About these data: all values are estimated by a machine-learned model of the named method and are neither calculated nor measured. Some random noise has been added.

The surrogate r2SCAN value of the relaxed separation work (lower of the values for leaving the impurity on the film or on the substrate) for Cr(110) on baddeleyite-type ZrO2(111) with O impurities at 1.2e15 cm⁻² trapped beneath the film (remark: not checked against measurements) is about 0.8 J/m2.
What does surrogate HSE06 give for the binding energy (energy released when two neutral defects form a neutral pair) of one Co atom in an interstitial position paired with substitutional Sn at nearest-neighbour distance in germanium? about 0.31 eV.
Using surrogate r2SCAN, we find that the dopant segregation energy (best interface site relative to the semiconductor interior, negative if the interface is preferred) for Pd at an interstitial site at the SiGe(001) face beneath a layer of Yb (remark: an idealized interface) is -2.6 eV.
The surrogate r2SCAN+rVV10 result for the relaxed adhesion energy (work per area to split the interface, minimized over which surface keeps the impurity) of RuAl(110) on YB2(10-11) (aluminium diboride structure) with B at 2.1 atoms per nm² between them (remark: this method has passed no lab check, and failed one on pairs that react) is about 3.6 J/m2.
As for a single Ba atom replacing Ga in the first coordination shell of the Li_Ga substitutional defect in wurtzite GaN (remark: all defects neutral), the pairwise binding energy with surrogate HSE06 comes out at 0.2 eV.
